Machine-learned estimates follow: all values approximate what the named method would give, and none is a calculation or measurement. Some random noise has been added.

This section concerns Rh(111) on monoclinic tungsten trioxide-type WO3(010) with 0.41 ML of B trapped beneath the film (remark: not checked against measurements), whose work of adhesion (energy per area to part the interface into relaxed surfaces, leaving the impurity where the energy is lower) in ML-r2SCAN is about 1.1 J/m².
For an extra Pt atom between lattice sites trapped by a complex of one vacancy and four N on adjoining lattice sites in Si, the incremental binding energy (separate cluster and interstitial minus the combined complex, all neutral) at the ML-HSE06 level of theory is 0.22 eV.
According to ML-HSE06, the pair binding energy for one N atom in place of a host S atom paired with Zn occupying one W site at nearest-neighbour distance in monolayer WS2 (remark: all defects neutral) equals about 1.25 eV.
For silicon containing Pd at an interstitial site attached to the S2V cluster, ML-HSE06 gives the interstitial binding energy (relative to the existing neutral cluster and a distant neutral interstitial, positive if bound) as 3.4 eV.
For the Cu adatom paired with a single As atom replacing Mo at nearest-neighbour distance in monolayer MoTe2, the neutral-pair binding energy at the ML-HSE06 level of theory is 2.4 eV.
If you need the relaxed work of separation (cost per unit area of detaching the film, with the impurity on the more favourable face) for the Ta(110)/AlF3(11-20) (rhombohedral trifluoride structure) stack with an amount of Mn equivalent to 1/3 ML between the layers (remark: this method failed a lab check: a work of adhesion's change between two substrates), ML-r2SCAN+rVV10 gives about 0.9 J/m2.
Next is an extra O atom between lattice sites at the plane of contact between AuSn and Si(110) (remark: an idealized interface), where ML-r2SCAN puts the segregation energy (negative when the best interface site is more stable than a site inside the semiconductor) at about -0.16 eV.
The entry for interstitial Cu attached to a vacancy decorated with two Te on adjacent substitutional sites in silicon records the ML-HSE06 neutral-interstitial binding energy as 2.75 eV.
ML-r2SCAN | substitutional Ga at an interface site in the Co/Si(001) stack (remark: an idealized interface) | segregation energy (minimum dopant energy over interface sites minus its energy within the semiconductor) | about -1.6 eV
In the case of the W_i defect located at the Si(111)/Ni3Sb boundary (remark: an idealized interface), the dopant segregation energy (positive if the dopant prefers the semiconductor interior to every interface site) from ML-r2SCAN is -2.74 eV.
For the Cu_i defect added to the vacancy-dopant cluster BeV in silicon, ML-HSE06 gives the capture energy (drop in energy on adding one neutral interstitial to the neutral cluster) as 3.5 eV.
